# Predictions of a model fitted to DFT for materials that may not exist (not calculations)

triclinic C10H12N2O (P-1, #2) by ML-r²SCAN+rVV10 -> mh* 7.3 mₑ
triclinic MgAl2CuSe3S (P-1, #2) by ML-DFT (r2SCAN) -> mh* 1.82 mₑ
Zn4SiS6 (Cc) by an ML model of a calculation of effective masses (r²SCAN on HSE06's structure, without spin-orbit coupling) -> average hole effective mass 1.20 mₑ
tetragonal CsKGeCl4 (I-4m2, #119) by ML-r²SCAN+rVV10 -> mh* 0.235 mₑ